## TiSn9O20 (space group Cmmm), Sn migration by the vacancy mechanism, charge: 1, path: the easiest
ML-HSE06 on a learned potential's paths results
migration barrier: 2.45 eV

## Ta8CoS8 (space group No. 62), S diffusing interstitially, path: the easiest
ML-r2SCAN on a learned potential's paths results
migration barrier: 1.18 eV

## AgZn2GaS4 (space group Pmn21), Ag migration by the vacancy mechanism, charge: 1, path: the easiest
ML-HSE06 on a learned potential's paths results
migration barrier: 1.24 eV

## MgLi2BaSeS2 (space group No. 225), Vac_Mg migration, ion charge: 2, path: the easiest
ML-HSE06 on a learned potential's paths results
migration barrier: 1.16 eV

## CoPdO2 (palladium cobaltate) (space group No. 166), O diffusing interstitially, path: the easiest
ML-r2SCAN+U on a learned potential's paths results
migration barrier: 1.26 eV

## Nb7SbPo16 (space group I-4m2), Po migration by the vacancy mechanism, charge: -2, path: the easiest
ML-r2SCAN on a learned potential's paths results
migration barrier: 0.91 eV

## Nd2SiO5 (space group C2/c), O migration by the vacancy mechanism, charge: 1, path: the easiest
ML-r2SCAN on a learned potential's paths results
migration barrier: 0.59 eV

## Sr2Sc2Se5 (space group Cmc21), Se migration by the interstitial mechanism, path: the easiest
ML-HSE06 on a learned potential's paths results
migration barrier: 0.39 eV

## Ta4SrO8 (space group No. 66), Vac_O migration, path: the easiest
ML-r2SCAN on a learned potential's paths results
migration barrier: 1.54 eV

## In2Se5 (space group No. 12), Vac_Se migration, ion charge: 1, path: the easiest
ML-r2SCAN on a learned potential's paths results
migration barrier: 0.75 eV

## CaS (space group Fm-3m), Ca migration by the vacancy mechanism, charge: 2, path: the easiest
ML-r2SCAN on a learned potential's paths results
migration barrier: 1.93 eV

## Sr2O2 (space group No. 194), Vac_Sr migration, ion charge: 1, path: the easiest
ML-r2SCAN on a learned potential's paths results
migration barrier: 1.38 eV

## CsThSe2F (space group P21/m), Cs migration by the interstitial mechanism, charge: 1, path: the easiest
ML-HSE06 on a learned potential's paths results
migration barrier: 0.17 eV

## RuCo2 (space group No. 140), Vac_Co migration, path: the easiest
ML-r2SCAN on a learned potential's paths results
migration barrier: 0.98 eV

## Y2Hf2O7 (yttrium hafnate) (space group No. 227), O diffusing interstitially, path: the easiest
ML-r2SCAN+U on a learned potential's paths results
migration barrier: 1.75 eV

## CdMg2TeS2 (space group No. 36), Vac_Mg migration, ion charge: 2, path: the easiest
ML-HSE06 on a learned potential's paths results
migration barrier: 0.72 eV

## Os3Cu2Ti9O27 (space group No. 71), Vac_O migration, path: the easiest
ML-r2SCAN on a learned potential's paths results
migration barrier: 1.03 eV

## Bi4GaY3O16 (space group No. 125), Vac_Bi migration, ion charge: 2, path: the easiest
ML-r2SCAN on a learned potential's paths results
migration barrier: 2.14 eV

## Li4Zn2P2S (space group P-3m1), Li migration by the vacancy mechanism, charge: 2, path: the easiest
ML-r2SCAN on a learned potential's paths results
migration barrier: 0.51 eV

## HgP4 (space group No. 164), Hg diffusing interstitially, ion charge: 3, path: the easiest
ML-r2SCAN+rVV10 on a learned potential's paths results
migration barrier: 0.45 eV

## Fe8GaO7 (space group P-1), Fe migration by the interstitial mechanism, path: the easiest
ML-r2SCAN on a learned potential's paths results
migration barrier: 0.97 eV

## VTa2S6 (space group No. 12), S diffusing interstitially, path: the easiest
ML-r2SCAN+rVV10 on a learned potential's paths results
migration barrier: 0.56 eV

## Ga3As (space group No. 115), Ga diffusing interstitially, path: the easiest
ML-r2SCAN on a learned potential's paths results
migration barrier: 0.34 eV

## K3NaCa2Ta2As6 (space group C2), Ta migration by the interstitial mechanism, charge: 3, path: the easiest
ML-r2SCAN on a learned potential's paths results
migration barrier: 1.03 eV

## ordered NaTa0.75Nb0.25O3 (space group No. 146), Na diffusing interstitially, ion charge: 1, path: the easiest
ML-HSE06 on a learned potential's paths results
migration barrier: 0.52 eV

## CdF2 (cadmium fluoride) (space group No. 136), Vac_F migration, ion charge: -1, path: the easiest
ML-r2SCAN+U on a learned potential's paths results
migration barrier: 0.38 eV

## Fe5Ge2 (space group No. 12), Fe diffusing interstitially, path: the easiest
ML-r2SCAN on a learned potential's paths results
migration barrier: 0.45 eV

## Sr2TiO4 (strontium orthotitanate) (space group No. 14), Vac_Sr migration, ion charge: 2, path: the easiest
ML-HSE06 on a learned potential's paths results
migration barrier: 1.60 eV

## Mo2InC (space group P63/mmc), Mo migration by the vacancy mechanism, path: the easiest
ML-r2SCAN on a learned potential's paths results
migration barrier: 2.89 eV

## InN (space group F-43m), In migration by the vacancy mechanism, charge: 3, path: the easiest
ML-r2SCAN on a learned potential's paths results
migration barrier: 1.76 eV

## AgPt4Np (space group No. 216), Np diffusing interstitially, path: the easiest
ML-r2SCAN on a learned potential's paths results
migration barrier: 1.52 eV

## Au6Ag4Al4Li3 (space group No. 71), Au diffusing interstitially, path: the easiest
ML-r2SCAN on a learned potential's paths results
migration barrier: 0.31 eV